Estimates for ideal, clean interfaces

estimated r2SCAN+rVV10 gives a film of Cu(110) [Fm-3m] on BaPdS2(110) [Cmcm] (remark: this method failed a lab check: work of separation) an interface separation energy of 1.18 J/m2.
estimated r2SCAN+rVV10 gives Li(110) on Hf-ended SrHfO3(101) (orthorhombic perovskite structure) (remark: this method failed a lab check: a work of adhesion's change between two substrates) a work of interfacial separation per unit area of 1.28 J/m2.
estimated r2SCAN+rVV10 gives the Al3Sc(111)/rutile-structured TiO2(110) interface (remark: this method failed a lab check: a work of adhesion's change between two substrates) a work of interfacial separation per unit area of 1.83 J/m2.
estimated r2SCAN+rVV10 predicts that R32 Ni3Se2(10-11) on Fd-3m ZnCr2O4(100) (remark: this method failed a lab check: work of separation) has an interface separation energy of 1.3 J/m2.
estimated r2SCAN+rVV10 predicts that a film of Co2AlSi2(01-11) [P-3m1] on ScSi(010) [Cmcm] has an interface separation energy of 2.32 J/m2.
estimated r2SCAN+rVV10 gives a film of Au(111) [Fm-3m] on K2Se3(110) [Cmc2_1] (remark: this method failed a lab check: work of separation) an interface separation energy of 0.68 J/m2.
estimated r2SCAN+rVV10 predicts that a film of SrS2(112) [I4/mcm] on BaCu2O2(001) [I4_1/amd] has an interface separation energy of 1.04 J/m2.
estimated r2SCAN+rVV10 gives a film of TlInS2(0001) [P6_3/mmc] on Ga2Te5(100) [I4/m] an interface separation energy of 0.22 J/m2.
estimated r2SCAN+rVV10 predicts that the Co(0001)/B-terminated ReB2(0001) interface (remark: this method has passed no lab check, and failed one on pairs that react) has a work of interfacial separation per unit area of 4.12 J/m2.
estimated r2SCAN+rVV10 predicts that Fe(110) on CaCO3(10−14) (calcite structure) (remark: this method failed a lab check: a work of adhesion's change between two substrates) has a work of interfacial separation per unit area of 0.94 J/m2.
estimated r2SCAN+rVV10 gives the Sr(001)/MoN(10−11) interface (remark: this method has passed no lab check, and failed one on pairs that react) a work of interfacial separation per unit area of 1.92 J/m2.
estimated r2SCAN+rVV10 gives a film of TiAl(001) [P4/mmm] on ErSb(100) [Fm-3m] an interface separation energy of 2.59 J/m2.
estimated r2SCAN+rVV10 predicts that a film of Ni3C(10-14) [R-3c] on MoB2(10-11) [R-3m] has an interface separation energy of 4.77 J/m2.
estimated r2SCAN+rVV10 gives Pnma LaFeO3(100) on Fm-3m Li2S(110) an interface separation energy of 1.48 J/m2.
estimated r2SCAN+rVV10 predicts that a film of NaBr(100) [Fm-3m] on LaOS(201) [Cmce] has an interface separation energy of 0.47 J/m2.
estimated r2SCAN+rVV10 gives a film of Ta2AlC(0001) [P6_3/mmc] on Zr2Si(211) [I4/mcm] an interface separation energy of 4.54 J/m2.
estimated r2SCAN+rVV10 predicts that P63/mmc Cd(10-10) on Pca21 Bi2MoO6(110) (remark: this method failed a lab check: work of separation) has an interface separation energy of 0.61 J/m2.
estimated r2SCAN+rVV10 predicts that a film of BaAg5(0001) [P6/mmm] on BaF2(111) [Fm-3m] (remark: this method failed a lab check: work of separation) has an interface separation energy of 0.5 J/m2.